# ML estimates for possibly hypothetical materials (not simulated directly)

We ran ML-r²SCAN on monoclinic In(PdO<sub>3</sub>)F [P2<sub>1</sub>/c] and found that its total infrared intensity is 3293 km/mol.

When the In<sub>x</sub>Ga<sub>1−x</sub>P (x = 0.375)/In<sub>0.25</sub>Al<sub>0.5</sub>Ga<sub>0.25</sub>As<sub>0.875</sub>P<sub>0.125</sub> heterojunction (substrate: GaP(001)) is calculated with ML-HSE06 + spin-orbit coupling, the predicted first layer's gap is 1.92 eV.